Surrogate-model predictions for materials that may not exist

When triclinic P2H4Au3C13N3O6 (P-1) is calculated with ML-r²SCAN+rVV10 shifted to the HSE06 gap, the long-wavelength limit of the optical refractive index n∞ is 1.97.

We ran ML-r²SCAN+rVV10 shifted to the HSE06 gap on triclinic TlSb2I3 (P1) and found that its long-wavelength limit of the optical refractive index n∞ is 2.93.

When triclinic Ba2MgV2Si4N14 (P1) is calculated with ML-r²SCAN+U shifted to the HSE06 gap, the long-wavelength limit of the optical refractive index n∞ is 2.31.

We ran ML-r²SCAN shifted to the HSE06 gap on BaFeRuO6 (P312) and found that its long-wavelength limit of the optical refractive index n∞ is 2.57.

When trigonal BaSrZn2O2S2 (P3m1) is calculated with ML-r²SCAN shifted to the HSE06 gap, the long-wavelength limit of the optical refractive index n∞ is 2.07.

When triclinic C24H32N6NiO12 (P-1) is calculated with ML-r²SCAN+rVV10 shifted to the HSE06 gap, the long-wavelength limit of the optical refractive index n∞ is 1.70.

We ran ML-r²SCAN+rVV10 shifted to the HSE06 gap on Sr3ZnS4 (P4/mmm) and found that its long-wavelength limit of the optical refractive index n∞ is 2.18.

When orthorhombic K5ScCl8 (Cmmm) is calculated with ML-r²SCAN shifted to the HSE06 gap, the long-wavelength limit of the optical refractive index n∞ is 1.577.

We ran ML-r²SCAN+U shifted to the HSE06 gap on Cs2LiCrO4 (Cc) and found that its long-wavelength limit of the optical refractive index n∞ is 1.78.

When tetragonal RaWO4 (I4_1/a) is calculated with ML-r²SCAN shifted to the HSE06 gap, the long-wavelength limit of the optical refractive index n∞ is 1.85.

We ran ML-r²SCAN shifted to the HSE06 gap on monoclinic Co2Ba2US5 (C2/m) and found that its long-wavelength limit of the optical refractive index n∞ is 2.72.

When hexagonal Ag6CrMoS8 (P6_3mc) is calculated with ML-r²SCAN shifted to the HSE06 gap, the long-wavelength limit of the optical refractive index n∞ is 2.83.

When rhombohedral Li4Rh3CoS8 (R-3m) is calculated with ML-r²SCAN shifted to the HSE06 gap, the long-wavelength limit of the optical refractive index n∞ is 3.17.

We ran ML-r²SCAN+U shifted to the HSE06 gap on Sr2Ni(BO3)2 (C2/m) and found that its long-wavelength limit of the optical refractive index n∞ is 1.76.

When TlNa(BF4)2 (R-3) is calculated with ML-r²SCAN shifted to the HSE06 gap, the long-wavelength limit of the optical refractive index n∞ is 1.457.

When triclinic C11H9Li5O6 (P-1) is calculated with ML-r²SCAN+rVV10 shifted to the HSE06 gap, the long-wavelength limit of the optical refractive index n∞ is 1.70.

When monoclinic ZnNbF7 (P2_1) is calculated with ML-r²SCAN+U shifted to the HSE06 gap, the long-wavelength limit of the optical refractive index n∞ is 1.561.

We ran ML-r²SCAN shifted to the HSE06 gap on monoclinic KLi3Cu2P2 (Pm) and found that its long-wavelength limit of the optical refractive index n∞ is 2.80.

We ran ML-r²SCAN shifted to the HSE06 gap on Sr3Zn8PbC2N6O24 (Pccn) and found that its long-wavelength limit of the optical refractive index n∞ is 1.79.

We ran ML-r²SCAN shifted to the HSE06 gap on Li3GdAs2 (P-3m1) and found that its long-wavelength limit of the optical refractive index n∞ is 3.31.

We ran ML-r²SCAN+U shifted to the HSE06 gap on Sr2TaMoO6 (Fm-3m) and found that its long-wavelength limit of the optical refractive index n∞ is 2.31.

We ran ML-r²SCAN shifted to the HSE06 gap on trigonal CsGeIO6 (P312) and found that its long-wavelength limit of the optical refractive index n∞ is 1.72.

We ran ML-r²SCAN shifted to the HSE06 gap on trigonal NaCaLaF6 (P3) and found that its long-wavelength limit of the optical refractive index n∞ is 1.510.

We ran ML-r²SCAN+rVV10 shifted to the HSE06 gap on monoclinic FeVW4Se12 (Pm) and found that its long-wavelength limit of the optical refractive index n∞ is 3.84.

When SrHgCa2Te4 (I-42m) is calculated with ML-r²SCAN shifted to the HSE06 gap + SOC, the long-wavelength limit of the optical refractive index n∞ is 2.51.

When rhombohedral In3VO7 (R3m) is calculated with ML-r²SCAN shifted to the HSE06 gap, the long-wavelength limit of the optical refractive index n∞ is 1.96.

When monoclinic Bi2ZnS4 (C2/m) is calculated with ML-r²SCAN+rVV10 shifted to the HSE06 gap, the long-wavelength limit of the optical refractive index n∞ is 3.12.

When orthorhombic Mg14NiFeO16 (Pmmm) is calculated with ML-r²SCAN+U shifted to the HSE06 gap, the long-wavelength limit of the optical refractive index n∞ is 1.76.

When monoclinic MgHg(SeO4)2 (C2/m) is calculated with ML-r²SCAN shifted to the HSE06 gap, the long-wavelength limit of the optical refractive index n∞ is 1.78.

We ran ML-r²SCAN+U shifted to the HSE06 gap on monoclinic Rb4FeO4 (P2_1/c) and found that its long-wavelength limit of the optical refractive index n∞ is 1.79.

We ran ML-r²SCAN+rVV10 shifted to the HSE06 gap on LaVO4 (Cc) and found that its long-wavelength limit of the optical refractive index n∞ is 2.09.

When C13H10Cl2O2PtS (P-1) is calculated with ML-r²SCAN+rVV10 shifted to the HSE06 gap, the long-wavelength limit of the optical refractive index n∞ is 1.93.